Within ML-r²SCAN, Sc5RhGa4 (space group P4/mmm, No. 123) is found to have an Im(ε) at 633 nm of 24.9. Sr4Cu2SbTcO12 (space group P4/m, No. 83) (T = 300 K) was studied in ML-r²SCAN, where its frequency at 90% cumulative lattice thermal conductivity equals 310 cm^-1. Ti_Al in Ru3Al2Si3 (space group P-1, No. 2) was studied in ML-r2SCAN with HSE06 band edges (remark: further charges may be stable), where its (0/+1) CTL below the CBM equals 0.37 eV. CaPt3Zr2 (space group P6/mmm, No. 191) was studied in ML-r²SCAN, where its Debye temperature equals 262 K. Within ML-r²SCAN, TiFe3Cu2 (space group Cmcm) is found to have a magnetic energy difference ΔE = E_other − EFM (lowest-energy other order) of 14 meV per magnetic atom. KGe4SbO7 (space group P63mc, No. 186) was studied in ML-HSE, where its reflectance R (hν < Eg) equals 0.102. SrMg11TaZn3 (space group P2/c) was studied in ML-r²SCAN, where its negative of the ratio of the real to the imaginary part of the permittivity at 633 nm equals 0.68. Within ML-r²SCAN, TaInCo (space group P63mc, No. 186) is found to have an incompressibility K of 146 GPa. Within ML-r²SCAN, Sr2W2C3 (space group C2/m, No. 12) is found to have an absorption cross section per unit volume of a small sphere in water from 700 to 1350 nm of 7.79 μm²/μm³. CuCa3Ag (space group P6/mmm, No. 191) was studied in ML-r²SCAN, where its ħω_p (max) equals 3.89 eV. CsIn3Cr2O8(OH)6 (space group R-3m, No. 166) was studied in ML-r2SCAN with spin–orbit coupling, where its energy separation of the spin-split conduction bands equals 0.0 meV. Within ML-r²SCAN, Lu3Zr4Al9AsS3 (space group Cm, No. 8) is found to have a volume per atom of 18.8 Å^3/atom.